Estimates, from a fitted model

Columns: ML-estimated forbidden gap [electron-volts]; ML-estimated enthalpy of formation [eV/atom]
In₂Hg₀.₈Ba₀.₂Se₄ (indium mercury barium selenide): 1.6, -0.64
Na₀.₈Li₀.₂ZnPO₄: 5.8, -2.43
Si₀.₉Sn₀.₁: 0.9, -0.01
Cr₀.₅Fe₀.₅Si₂ (chromium iron silicide): 0.39, -0.27
Rb₀.₀₆Cs₀.₉₄ZnBr₃ (rubidium cesium zinc bromide): 5.1, -1.60
CdSe₀.₉₆S₀.₀₄: 1.7, -0.73
CsAg₂VO₆ (cesium silver vanadium oxide): 1.8, -1.25
Tl₂Hg₃(SnS₄)₂: 2.1, -0.39
K₂NbAgSe₄ (potassium niobium silver selenide): 2.2, -0.98
La2CoRhO6: 0.27, -2.50
ordered EuZn₀.₅Cd₁.₅SnS₅: 2.2, -1.11
monoclinic Nb₂Tl₃Cu₀.₉₂Ag₀.₀₈Se₁₂ (P2₁/c): 0.8, -0.48
AgGa₀.₆₁In₀.₃₉Te₂ (silver gallium indium telluride): 1.2, -0.31
RbReS₂O₈: 2.2, -1.65
tetragonal BeAg₂SnSe₄ (beryllium silver tin selenide) (I4̄): 1.6, -0.42
RuS₁.₈₄₂₄Se₀.₁₁₇₆: 1.3, -0.69